These calculated values have been blurred a little, so none is exact

monoclinic HfO2, Ba at a site normally held by Hf immediately neighbouring the Si-on-Hf substitution / approximate HSE06 (remark: the host may rearrange around Ba_Hf–Si_Hf(0); the host may rearrange around Ba_Hf(0)) / binding energy (positive if they attract) (between neutral defects): 2.51 eV
alpha-Al2O3, C atom occupying an Al site paired with a La atom occupying an Al site / approximate HSE06 (remark: C_Al–La_Al(-5) can rearrange into a lower defect; C_Al–La_Al(-5) has rearranged away from the named sites; the host may rearrange around C_Al–La_Al(-5); C_Al–La_Al(-5) may not be converged; the host may rearrange around C_Al(-3)) / pair binding energy at total charge -5: 4.49 eV
monoclinic ZrO2, nearest-neighbour configuration of the F-on-O substitution and the N_O substitutional defect / approximate HSE06 (remark: F_O–N_O(+6) may not be converged) / fixed-charge binding energy for F_O(+1) + N_O(+5) → F_O–N_O(+6): -0.73 eV